All values below are estimates from a machine-learned model of what the named method would give, not calculations or measurements. Some random noise has been added.

The entry for Bi substituting for Zn paired with O substituting for Te at nearest-neighbour distance in ZnTe (remark: all defects neutral) records the ML-HSE06 pair binding energy as about 1.7 eV.
The ML-r2SCAN value of the segregation energy per atom (most stable interface position minus a position inside the semiconductor) for the N interstitial at the interface that Ge(110) forms with Hf5Si3 (remark: an idealized interface) is about -2.98 eV.
Evaluating the segregation energy (final minus initial energy as the dopant leaves the semiconductor interior for the best interface site) for an extra Ti atom between lattice sites at the TiNi3/Si(111) interface (remark: an idealized interface) with ML-r2SCAN gives -2.91 eV.
In the ML-r2SCAN description of a layer of Tl(0001) on a substrate of Mo2C(110) (ζ-Fe2N structure) with H at a coverage of 0.82 ML sandwiched between them (remark: not checked against measurements), the work of adhesion (energy per area to part the interface into relaxed surfaces, leaving the impurity where the energy is lower) is 1.0 J/m2.
For reference, the ML-r2SCAN segregation energy (best interface site versus semiconductor bulk, negative values favour pile-up) for one N atom in an interstitial position at the interface between La3Sn7 (relaxed from COD 1563210) and SiGe(001) (remark: an idealized interface) is -2.45 eV.
Density functional theory with ML-r2SCAN+rVV10 puts the relaxed separation work (lower of the values for leaving the impurity on the film or on the substrate) for Ir(111)/Al2O3(01-12) (corundum structure) with O at 0.87 monolayer coverage between film and substrate (remark: this method failed a lab check: a work of adhesion's change between two substrates) at about 1.03 J/m².
Going by ML-HSE06, the interstitial trapping energy for the Si4V cluster in Ge with one S atom in an interstitial position attached (remark: all defects neutral) should be about 3.6 eV.
If ML-r2SCAN is used for one Sb atom in place of a host Si atom at the interface that Si(110) forms with CuS2 (relaxed from COD 9000742) (remark: an idealized interface), the resulting minimum segregation energy (interface minus semiconductor interior, at the most favourable site) is -0.49 eV.
Method: ML-HSE06; property: binding energy (energy released when two neutral defects form a neutral pair); structure: P on the As sublattice directly beside the B_In substitutional defect in In0.5Ga0.5As, with In and Ga in alternate (001) planes (the real alloy is mostly random); value: 0.0 eV.
Checked the ML-r2SCAN+rVV10 interfacial work of separation for Ir(111) on ruthenium diboride-type RuB2(110) with 7.6e14 F atoms per square centimetre where the two meet (remark: this method has passed no lab check, and failed one on pairs that react) and got 0.5 J/m².
With exchange and correlation described by ML-HSE06, the incremental interstitial binding energy for an interstitial Zn atom added to the vacancy-centred Bi2V cluster in Si (Fd-3m) (remark: all defects neutral) is 3.78 eV.
Q: What is the ML-r2SCAN segregation energy (best interface site versus semiconductor bulk, negative values favour pile-up) for substitutional Mg at the interface that Si(001) forms with Pt (fcc) (remark: an idealized interface)? A: about -3.60 eV.
Method: ML-r2SCAN; property: segregation energy (energy change on moving the dopant from inside the semiconductor to its most stable interface site); structure: a single Be atom replacing Si at the Si(001) face beneath a layer of Ca5Ge3 (remark: an idealized interface); value: -1.6 eV.
With the ML-r2SCAN functional, the relaxed work of adhesion for W(110) on Ta2C(01-11) (anti-CdI2 structure) with 5.7e14 N atoms per square centimetre where the two meet (remark: not checked against measurements) works out to 3.6 J/m2.
We consider 3C-SiC containing a single F interstitial and the Ta_i defect as nearest neighbours, for which the ML-HSE06 neutral-pair binding energy is about 2.55 eV.
We report the ML-r2SCAN relaxed adhesion energy (work per area to split the interface, minimized over which surface keeps the impurity) for a film of In(101) on β-YF3-type YF3(111) with 1.2e15 atoms/cm² of O at the interface (remark: not checked against measurements) as 1.07 J/m2.
The ML-HSE06 prediction for the complex binding energy (sum of the two neutral formation energies minus that of the neutral pair) of SiGe, ordered as zinc blende (the real alloy is random) with substitutional Hf on the Ge site sitting right next to substitutional Y on the Ge site is 2.01 eV.
For the binding energy of the nearest-neighbour configuration of Li substituting for Zr and an interstitial Au atom in ZrO2 (P21/c) (remark: all defects neutral), ML-HSE06 yields 4.0 eV.
